Estimates, from a fitted model

Columns: ML-estimated fundamental band gap [eV]; ML-estimated bulk modulus [GPa]; ML-estimated Debye temperature Θ_D [K]
BeNdNaS3 = 3.21 46.9 308
FeAl2Se4 = 1.93 40.6 247
Zr0.98B0.02O2 = 5.43 188 579
Yb2TiS5 = 1.17 80 295
W0.4S0.6O8As2 = 3.88 43.3 371
KPb0.9Se0.1I3 = 1.89 12.8 110
Eu0.9Mn0.1O = 1.21 104 338
Cd0.91Cu0.09O = 2.25 137 317